InAg5Ge2O8 (space group #60); ML-r2SCAN; hole polaron effective mass 3.69 m₀
Sc2Al9In3SnSe17 (space group #186); ML-r2SCAN+rVV10 and r2SCAN; hole polaron effective mass 1.89 m₀